Machine-learning estimates, not calculations

estimated r2SCAN+rVV10 gives P63/mmc WB2(0001) on R-3m Bi(0001) a work of separation of 1.56 J/m². estimated r2SCAN+rVV10 gives Pm-3m Mg3NF3(100) on I-42d AgAlS2(101) a work of separation of 0.82 J/m². estimated r2SCAN+rVV10 predicts that Pm-3m NiAl(110) on R-3m SmSI(0001) (remark: this method failed a lab check: work of separation) has a work of separation of 0.26 J/m². estimated r2SCAN+rVV10 gives Cr(110) on WSi2(101) (molybdenum disilicide structure) (remark: this method has passed no lab check, and failed one on pairs that react) a work of separation of 4.06 J/m². estimated r2SCAN+rVV10 predicts that Fm-3m PaAs(100) on P21/c MoO2(010) has a work of separation of 2.23 J/m². estimated r2SCAN+rVV10 gives the body-centered cubic W(110)/tetragonal ZnGeAs$_2$(110) interface (remark: this method failed a lab check: work of separation) a work of separation of 2.95 J/m². estimated r2SCAN+rVV10 gives the face-centered cubic Au(100)/cubic InP(110) interface (remark: this method failed a lab check: work of separation) a work of separation of 1.52 J/m². estimated r2SCAN+rVV10 gives the monoclinic Ni$_3$Sn$_4$(100)/trigonal MgCl$_2$(0001) interface (remark: this method failed a lab check: work of separation) a work of separation of 0.45 J/m². estimated r2SCAN+rVV10 gives the Cu$_3$Au(111)/rock salt-structured TiN(001) interface (remark: this method has passed no lab check, and failed one on pairs that react) a work of separation of 1.78 J/m². estimated r2SCAN+rVV10 gives the hexagonal YSi$_2$(10$\bar{1}$0)/trigonal Ag$_2$F(10$\bar{1}$0) interface a work of separation of 1.97 J/m². estimated r2SCAN+rVV10 predicts that Pnma Nb2C(201) on P63/mmc GaS(0001) (remark: this method failed a lab check: work of separation) has a work of separation of 1.37 J/m². estimated r2SCAN+rVV10 gives the B2 NdHg(110)/orthorhombic Ag$_3$Sn(100) interface a work of separation of 1.73 J/m². estimated r2SCAN+rVV10 predicts that Fddd Ag2SO4(011) on I-42d ZnGeAs2(110) has a work of separation of 1.06 J/m². estimated r2SCAN+rVV10 gives Pb(001) on SnO(001) (litharge structure) (remark: this method failed a lab check: a work of adhesion's change between two substrates) a work of separation of 0.32 J/m². estimated r2SCAN+rVV10 gives the tetragonal FePd(001)/TiO$_2$(112) [I4$_1$/amd] interface (remark: this method failed a lab check: work of separation) a work of separation of 1.75 J/m². estimated r2SCAN+rVV10 predicts that the D019 Ti$_3$Al(10$\bar{1}$0)/hexagonal Ru$_2$B$_3$(10$\bar{1}$2) interface has a work of separation of 6.27 J/m². estimated r2SCAN+rVV10 predicts that the hexagonal Ti(0001)/hexagonal NdGa$_2$(10$\bar{1}$1) interface has a work of separation of 3.16 J/m². estimated r2SCAN+rVV10 predicts that Fm-3m Cu(100) on Pmn21 Ag3PSe4(010) (remark: this method failed a lab check: work of separation) has a work of separation of 1.44 J/m². estimated r2SCAN+rVV10 predicts that the rhombohedral Bi$_2$Se$_3$(0001)/trigonal Nd$_2$O$_2$Se(0001) interface has a work of separation of 0.56 J/m². estimated r2SCAN+rVV10 gives the TiAl(101)/Ga$_2$O$_3$(11$\bar{2}$0) (corundum type) interface (remark: this method failed a lab check: a work of adhesion's change between two substrates) a work of separation of 2.62 J/m². estimated r2SCAN+rVV10 gives the ζ-Fe2N-type V$_2$C(110)/cubic LaPb$_3$(110) interface a work of separation of 3.2 J/m². estimated r2SCAN+rVV10 predicts that Fm-3m Fe3Al(100) on Fm-3m Pt(100) has a work of separation of 6.58 J/m². estimated r2SCAN+rVV10 gives the cubic LaPd$_3$(100)/monoclinic Ni$_5$Ge$_3$(100) interface a work of separation of 3.27 J/m². estimated r2SCAN+rVV10 gives the trigonal Ge$_2$As$_2$Te$_5$(0001)/orthorhombic Cd$_2$GeAs$_4$(100) interface a work of separation of 0.49 J/m².